Estimated by a model fitted to DFT

Task: estimate the ML-predicted r2SCAN+rVV10 result for a pyrite-type PdSb₂(100)/hexagonal Be(101̄1) junction.
Answer: W_sep 1.6 J/m2

Q: What does ML-predicted r2SCAN+rVV10 give for a hexagonal BaAgP(0001)/trigonal Nd₂O₂Se(0001) junction?
A: The W_sep is 0.42 J/m2.